At the ML-DFT-r2SCAN level, amorphous Co71La17B12 oxide (remark: a learned potential made the glass) shows an εs of 15.2. According to ML-DFT-r2SCAN, SiO2–B2O3–Al2O3 glass (70.1 mol% SiO2, 25.3 mol% B2O3, 4.5 mol% Al2O3) (remark: a learned potential made the glass) has an εs of 3.75. According to ML-DFT-r2SCAN, Hf0.55Al0.24Zr0.14Y0.07O0.81N0.69 glass (remark: a learned potential made the glass) has an εs of 21.4. According to ML-DFT-r2SCAN, B19H29N12Si40 glass (mass density 2.406 g cm⁻³) (remark: a learned potential made the glass) has an εs of 14.3. According to ML-DFT-r2SCAN, In33Ge23As40Sb4 glass (at.%) (remark: a learned potential made the glass) has an εs of 24.2. According to ML-DFT-r2SCAN, Si0.81La0.13B0.06O1.77N0.09 glass (remark: a learned potential made the glass) has an εs of 6.09. At the ML-DFT-r2SCAN level, Al2O3–P2O5–B2O3–K2O glass (44 mol% Al2O3, 41 mol% P2O5, 9 mol% B2O3, 6 mol% K2O) (remark: a learned potential made the glass) shows an εs of 5.06. According to ML-DFT-r2SCAN, Al0.45Si0.41B0.14O0.52N0.79 glass (remark: a learned potential made the glass) has an εs of 8.2. According to ML-DFT-r2SCAN, amorphous Zr51P40B9 oxide (remark: a learned potential made the glass) has an εs of 11.1. According to ML-DFT-r2SCAN, HfO2–MgO–SrO glass (61 mol% HfO2, 22 mol% MgO, 17 mol% SrO) (remark: a learned potential made the glass) has an εs of 16.2. According to ML-DFT-r2SCAN, Sc2O3–TiO2–ZrO2 glass (23.5 mol% Sc2O3, 39.5 mol% TiO2, 37 mol% ZrO2) (remark: a learned potential made the glass) has an εs of 24.3. At the ML-DFT-r2SCAN level, In35W23Se42 glass (at.%) (remark: a learned potential made the glass) shows an εs of 22.2.